Compound, Theory, Remark, Electron barrier from the first layer into the second [eV]
Ga₀.₇₅Al₀.₂₅As/Mg₀.₆₂₅Cd₀.₃₇₅S heterojunction (substrate: GaAs₀.₆₂₅P₀.₃₇₅(001)), ML-HSE06 + SOC, this method failed a lab check, -0.33
In₀.₇₅Al₀.₂₅As₀.₇₅Sb₀.₂₅/AlSb₀.₈₇₅As₀.₁₂₅ heterojunction (substrate: InP(001)), ML-HSE06 + SOC, this method failed a lab check, 0.65
In₀.₁₈₇₅Al₀.₆₂₅Ga₀.₁₈₇₅As/Ga₀.₃₇₅Al₀.₆₂₅As heterojunction (substrate: InP(001)), ML-HSE06 + SOC, this method failed a lab check, 0.00
InAs/In₀.₅Ga₀.₅As₀.₃₇₅Sb₀.₆₂₅ heterojunction (substrate: InP(110)), ML-HSE06 + SOC, this method failed a lab check, 0.52